Estimated by a model fitted to DFT

compound	space group	system	functional	remark	result
alpha-Al2O3	R-3c	Cd on Al's site next to Y on Al's site	ML-HSE06 hybrid DFT	shallow levels aren't counted	(1-/0) CTL above the VBM 1.23 eV
polar orthorhombic hafnium oxide	Pca2<sub>1</sub>	complex of Te on the O site and Se on the O site (Te<sub>O</sub>–Se<sub>O</sub>)	estimated HSE06 hybrid DFT	-	E<sub>b</sub> (Se<sub>O</sub><sup>••</sup> + Te<sub>O</sub><sup>••••</sup> → (Se<sub>O</sub>-Te<sub>O</sub>)<sup>••••••</sup>, isolated defects minus complex) 0.1 eV